Crystal & Symmetry & Case & Theory & Remark & Result \\
\hline
amorphous As43W9Te37Se11 & - & - & ML-r2SCAN+rVV10 & a learned potential made the glass & Young's modulus 22.4 GPa \\
P42/mnm IrO2(101) on I41/amd YPO4(110) & - & - & ML-r2SCAN+rVV10 with HSE06 band edges & this method failed a lab check & electron barrier 4.40 eV \\
amorphous Ge18Al8Te74 & - & - & ML-r2SCAN+rVV10 & a learned potential made the glass & formation energy -0.01 eV/atom \\
BaTiO$_3$/LaScO$_3$ heterostructure grown on CaZrO$_3$(001) & - & - & an ML model of a dielectric-dependent hybrid+SOC & this method failed a lab check & hole barrier from the first layer into the second 0.29 eV \\
MnTeO$_3$ & Pnma & - & ML-r2SCAN+U & - & electron effective mass 1.35 m_e \\
C14 MgIr$_2$ & - & - & ML-r2SCAN+rVV10 & - & estimated band gap 0.00 eV \\
ErNb6Sn5 & R-3m & (10-11) surface & ML-r2SCAN+rVV10 & - & surface energy 1.78 J/m2 \\
P63/mmc Ti(0001) on P21/c GeS2(001) & - & - & ML-r2SCAN+rVV10 & this method failed a lab check & work of separation 3.72 J/m² \\
CaCu$_6$Ge$_2$ & I4/mmm & (211) surface plane & ML-DFT-r2SCAN & - & adsorption energy of H by r2SCAN -0.30 eV \\
InHfRuO$_6$ & R$\bar{3}$m & temperature: 300 & ML-DFT-r2SCAN & - & mean lattice thermal conductivity with one isotope of each element at 300 K by the Boltzmann equation in r2SCAN 8.5 W/(m K) \\
Ge$_3$WIn$_2$ & P4/mmm & (110) surface plane & ML-RPBE & - & adsorption energy of CO by RPBE -1.04 eV \\
La$_4$Zn$_6$SiNi$_5$ & P4/mnc & - & ML-DFT-r2SCAN & - & estimated band gap 0.00 eV \\
TiRh$_3$ contact on AlGaAs$_2$ (001) & - & - & ML-DFT-r2SCAN & - & interface energy 0.35 J/m² \\
LaSm$_3$Ag$_4$Te$_4$Se$_4$ & Imm2 & - & ML-DFT-HSE06 & 4f levels left out & estimated band gap 1.61 eV \\
Ge$_2$WO$_7$ & I2$_1$2$_1$2$_1$ & - & ML-DFT-r2SCAN & - & estimated band gap 3.21 eV \\
N$_{34}$H$_{28}$O$_{16}$ & P$\bar{1}$ & - & ML-r2SCAN+rVV10 & - & electron effective mass 18.5 m_e \\
LaYMgSn$_2$ & P4/mbm & (110) surface plane & an ML model of the study of adsorption in HSE06+D4 (starting from r2SCAN's structures) & - & adsorption energy of H by HSE06+D4 -0.79 eV \\
a-Zr-Pb-Ba-Sc-O (cation ratio Zr:Pb:Ba:Sc = 36:27:22:15) & - & - & ML-DFT-r2SCAN & a learned potential made the glass & static dielectric constant 19.1 \\
KFe3(SeO4)2(OH)6 & R-3m & - & ML-r2SCAN+U and HSE06 & - & static dielectric constant 8.7 \\
TiTaRe6 & P4/mmm & - & ML-DFT-r2SCAN & - & shear modulus 156 GPa \\
Cs$_3$Ag$_2$PuCl$_9$ & C2/m & - & ML-r2SCAN+rVV10 & - & hole mass 1.26 m_e \\
Ca(SCN)$_2$ & C2/c & H interstitial & ML-r2SCAN with HSE06 band edges & further charges may be stable & transition level above valence band (0/-1) 2.36 eV \\
AlSb$_{0.5}$P$_{0.5}$/Cd$_{0.375}$Zn$_{0.625}$Se heterostructure grown on Hg$_{0.25}$Mg$_{0.75}$Se(001) & - & - & ML-HSE06+SOC & this method failed a lab check & electron barrier from the first layer into the second -0.44 eV \\
amorphous SiO2/HfO2 with an oxide layer of 75% Yb and 25% Nd & - & - & ML-DFT-r2SCAN & a learned potential made the glass; this method failed a lab check; the HfO2 is largely crystalline & threshold shift -0.349 V \\
Ni$_2$Si contact on AlGaN$_2$ (000$\bar{1}$) & - & - & ML-r2SCAN with HSE06 band edges & this method failed a lab check & electron barrier 1.82 eV \\
Bi & R$\bar{3}$m & dilute limit of Ga doping & ML-r2SCAN+rVV10 & - & heat of solution from its element 0.59 eV \\
a-(Ge$_{0.94}$Si$_{0.06}$)O$_2$ & - & - & ML-r2SCAN+rVV10 & a learned potential made the glass & formation energy -1.78 eV/atom \\
C$_{28}$H$_{26}$N$_2$O$_4$Ti & C2 & (10$\bar{1}$) surface plane & ML-DFT-r2SCAN & - & adsorption energy of OH by r2SCAN 0.85 eV \\
pyrite-type PdAs$_2$ (110)/cubic InP (110) interface & - & - & ML-r2SCAN+rVV10 with HSE06 band edges & this method failed a lab check & electron barrier 0.52 eV \\
GeN & C2/m & - & ML-DFT-r2SCAN & without LO-TO splitting & highest zone-center phonon 821 cm-1 \\
Ge$_{0.53125}$Si$_{0.46875}$/Si heterostructure grown on Ge(110) & - & - & ML-HSE06+SOC & this method failed a lab check & hole barrier from the first layer into the second 0.28 eV \\
Sr$_4$GaNbO$_8$ & C2/m & temperature: 300 K & ML-DFT-r2SCAN & - & isotopically pure lattice thermal conductivity 2.91 W/(m K) \\